Formula, Space group, Functional, Remark, Result
cubic CaTe(100)/tetragonal Bi2O2Te(103), -, ML-r2SCAN+rVV10, this method failed a lab check, W_sep 0.72 J m⁻²
orthorhombic Zr6Os7Ga16, Pmmm, ML-r2SCAN, -, incompressibility 162 GPa
"cubic ZnAl2O4(100)/trigonal Ta2C(0001), fit 2", -, ML-r2SCAN+rVV10, this method failed a lab check, W_sep 3.65 J m⁻²
orthorhombic BaMg2MnSe4, Cmcm, ML-HSE06, -, estimated VBM–CBM gap 2.58 eV